ML estimates for materials that may not exist (not first-principles results)

Sc2Al3GaC2O5 (#2), (011) surface plane by ML-r²SCAN => IP 4.6 eV
Ca3RhZn (Pmmn) by ML-r²SCAN => ΔH_f -0.3 eV/atom
stack with a mixed oxide of barium (50%) and lithium (50%) between amorphous SiO2 and amorphous HfO2 at a coverage of 3.6×10¹⁴ cations/cm² by ML-r²SCAN (remark: a learned potential made the glass; this method failed a lab check; the HfO2 is largely crystalline) => threshold-voltage change (ΔV_TH) -1.20 V
Hf2In4C5 (#166), (0001) surface plane by ML-r²SCAN => E_vac − E_F 3.6 eV
Cs2Te2S (#4), (001) surface plane by ML-r2SCAN+rVV10 => IP 3.6 eV
RaCa(CO3)2 (#15), for T = 300 K by ML-r²SCAN => κ_lat without phonon-isotope scattering 1.4 W/(m K)
Ag3BiO4 (#13), neutral Vac_{O} defect, oxygen-rich environment by ML-r2SCAN+rVV10 => formation energy E_f 1.0 eV
amorphous Sn80Si11In9 oxide by ML-r2SCAN+rVV10 (remark: a learned potential made the glass) => E_form -1.9 eV/atom
SrFe3 (#194), (0001) surface plane by ML-r²SCAN => E_vac − E_F 2.4 eV
C2/m TaAs2(100) on top of F-43m BN(110) by ML-r2SCAN+rVV10 with HSE06 band edges (remark: this method failed a lab check) => electron barrier height 3.0 eV
silicon(IV) oxide (SiO2) (#72), B_{Si} defect by an ML model of the study of a defect (r2SCAN, against HSE06's band edges) (remark: further charges may be stable) => mid-gap defect formation energy in the most favourable chemical-potential limit 0.8 eV
P4/nmm ThOTe(001) on Fm-3m K2S(111) by ML-r2SCAN+rVV10 with HSE06 band edges => E_v(ThOTe) - E_v(K2S) -0.5 eV
hafnium triselenide (HfSe3) (#11) by ML-r2SCAN+D4 => bulk elastic modulus 36 GPa
Fe2GaCrO6 (#33), Cr_Fe–Fe_Cr double antisite, charge: 0 by ML-r²SCAN => formation energy of a pair of neighbouring anti-site defects 0.6 eV
junction between PbSnxTi1−xO3 (x = 0.5) and BaTiO3, (001) orientation, at the in-plane lattice constant of NdScO3 by an ML model of a dielectric-dependent hybrid+SOC (remark: this method failed a lab check) => E_c(BaTiO3) - E_c(PbSn0.5Ti0.5O3) -0.5 eV
Sr3LaRhO6 (#167), for T = 300 K by ML-r²SCAN => κ_lat without phonon-isotope scattering 4 W/(m K)
AgAsS (#62), Vac_{As} defect by ML-HSE (remark: further charges may be stable) => (+1/0) donor level above the valence band 0.3 eV
P63/mmc Cr2AlC(0001) on P21/m ZrSe3(001) by ML-r2SCAN+rVV10 with HSE06 band edges (remark: this method failed a lab check) => electron barrier height 0.0 eV
amorphous Ta–Se (34 at.% Ta and 66 at.% Se) by ML-r²SCAN (remark: a learned potential made the glass) => static relative permittivity ε_r 17
PbGa2O4 (#62) by ML-r2SCANh => high-frequency dielectric constant 4.8
Mn3ScO6 (#206) by ML-HSE => predicted band gap 3.0 eV
C11H20Cl2GeN2 (Cc) by ML-r2SCAN+rVV10 => conduction-band effective mass 6 m_e
rhombohedral lanthanum tungsten nitride, (11-20) surface plane by ML-r²SCAN => IP 5.4 eV
Ba2Cu2PaS5 (#12) by ML-r2SCAN and r2SCAN+rVV10 => high-frequency dielectric constant 7.0
Ti5Y (#65) by ML-r²SCAN => modulus of rigidity 41 GPa
Pb2CeLi2S5 (#12) by ML-r²SCAN => conduction-band effective mass 32 m_e
AcGdCoO4 (#100) by ML-r²SCAN => hole effective mass 1.6 m_e
Na2LiIrC24 (I212121) by ML-r²SCAN => predicted band gap 0.0 eV
CaPd4Ir (#123), (001) surface plane by ML-RPBE => RPBE-calculated hydrogen adsorption energy ΔE_H* -0.4 eV
KMo3Si2O9 (#40) by ML-HSE06, on the structure from r2SCAN+U => high-frequency dielectric constant 3.8
LaCo (#63) by ML-PBEsol+SOC => electron-phonon resistivity at 300 K 71 μΩ cm
Sr6YMn(BO3)6 (#2) by ML-HSE => predicted band gap 3.1 eV